Surrogate-model predictions

A H interstitial next to a Mn substitutional on Zn in sphalerite ZnSe was studied in ML-predicted hybrid DFT (HSE06) (remark: shallow levels aren't counted), where its donor ionization energy (+/0) equals 1.27 eV.
A Sn substitutional on Cu next to a Ga substitutional on O in cuprite Cu₂O was studied in ML-hybrid DFT (HSE06) (remark: shallow levels aren't counted), where its E_CBM - E(2+/0) equals 1.4 eV.
Interstitial C next to a substitutional Co impurity in diamond (C) was studied in ML-estimated hybrid DFT (HSE06) (remark: shallow levels aren't counted), where its E_CBM - E(0/-) equals 2.28 eV.
A Se substitutional on O next to a Hf antisite on the O site in m-HfO₂ was studied in ML-estimated hybrid DFT (HSE06) (remark: shallow levels aren't counted), where its E_CBM - E(8+/6+) equals 4.85 eV.
Within ML-estimated hybrid DFT (HSE06), a Te substitutional on O next to a Ge substitutional on Si in alpha-quartz SiO₂ (remark: shallow levels aren't counted) is found to have an E_CBM - E(0/-) of 1.05 eV.
Within estimated hybrid DFT (HSE06), a Zn substitutional on Ge next to a Ga substitutional on Ge in rutile GeO₂ [P4₂/mnm] (remark: shallow levels aren't counted) is found to have an E_CBM - E(2-/3-) of 1.94 eV.
Within estimated hybrid DFT (HSE06), a Cu interstitial next to a Se substitutional on O in rocksalt MgO (remark: shallow levels aren't counted) is found to have an E_CBM - E(+/-) of 0.82 eV.
Within surrogate hybrid DFT (HSE06), a Sr substitutional on Hf next to an Al substitutional on Zr in ZrHfO₄ [Pc] (modeled as an ordered alloy) (remark: shallow levels aren't counted) is found to have a donor ionization energy (+/0) of 4.85 eV.
A Cu interstitial next to a Lu substitutional on Ga in cubic GaP was studied in estimated hybrid DFT (HSE06) (remark: shallow levels aren't counted), where its E_CBM - E(+/-) equals 0.34 eV.
A Be interstitial next to a Mg substitutional on Al in wurtzite AlN [P6₃mc] was studied in ML-estimated hybrid DFT (HSE06) (remark: shallow levels aren't counted), where its E_CBM - E(+/-) equals 1.09 eV.
Within surrogate hybrid DFT (HSE06), a Na interstitial next to a vacant N site in wurtzite GaN (remark: shallow levels aren't counted) is found to have a donor ionization energy (+/0) of 0.69 eV.
A P substitutional on Zn next to a Hf substitutional on Zn in B4 ZnO was studied in ML-hybrid DFT (HSE06) (remark: shallow levels aren't counted), where its E_CBM - E(5+/3+) equals 1.5 eV.